# ML estimates for real and hypothetical materials

ScB12 on GaAs(001) | ML-r2SCAN with HSE06 band edges (remark: this method failed a lab check) | n-type Schottky barrier height 0.4 eV
TaMoN contact to gallium nitride (000-1) | ML-r2SCAN with HSE06 band edges (remark: this method failed a lab check) | n-type Schottky barrier height 1.0 eV
YB2 on diamond(111) | ML-r2SCAN with HSE06 band edges (remark: this method failed a lab check) | n-type Schottky barrier height 4.2 eV
dirhodium phosphide contact to N-terminated diamond(001) | ML-r2SCAN with HSE06 band edges (remark: this method failed a lab check) | n-type Schottky barrier height 3.3 eV
PtSi on GaN(0001) | ML-r2SCAN with HSE06 band edges (remark: this method failed a lab check) | n-type Schottky barrier height 1.1 eV
Sc5Sn3 on 6H-SiC(0001) | ML-r2SCAN with HSE06 band edges (remark: this method failed a lab check) | n-type Schottky barrier height 0.9 eV
Ni3Si on AlGaSb2(001) | ML-r2SCAN with HSE06 band edges (remark: this method failed a lab check) | n-type Schottky barrier height 0.5 eV
Hf3Si2 on Ga2AsSb(001) | ML-r2SCAN with HSE06 band edges (remark: this method failed a lab check) | n-type Schottky barrier height 0.1 eV